ML-r2SCAN+U+rVV10 predicts that the K₂Co(CO₃)₂·4H₂O (100) surface (space group P2₁/c) (from the bulk band edges) has an ionization energy of 5.13 eV.
ML-hybrid DFT (HSE06) predicts that the (110) surface of DyBO2Se (space group Cmc21) (from the bulk band edges) (remark: 4f levels left out) has an ionization energy of 5.85 eV.
ML-hybrid DFT (HSE06) gives the In₅Ga₃Ge₃Te₁₃ (11-20) surface (space group R3) (from the bulk band edges) an ionization energy of 5.30 eV.
ML-hybrid DFT (HSE06) predicts that the nickel metaphosphate (001) surface (space group P-1) (from the bulk band edges) has an ionization energy of 10.05 eV.
ML-hybrid DFT (HSE06) gives the RbPdAsS₄ (112) surface (space group I4/mcm) (from the bulk band edges) an ionization energy of 6.24 eV.
ML-r2SCAN+rVV10 predicts that the (512) surface of Be12Te4Se3S2O3 (space group C2/m) (from the bulk band edges) has an ionization energy of 5.56 eV.
ML-hybrid DFT (HSE06) predicts that the Y₂SnS₅ (001) surface (space group Pnma) (from the bulk band edges) has an ionization energy of 6.74 eV.
ML-r2SCAN+U gives the RbNa₂B₆O₁₀Cl (011) surface (space group P2₁2₁2₁) (from the bulk band edges) an ionization energy of 7.07 eV.